MgNaF3 [C2/c, monoclinic]; ML-r²SCAN; conduction-band effective mass 0.56 m_0
Hf3Si2 on GaN(000-1); ML-r²SCAN; interfacial energy 0.03 J/m²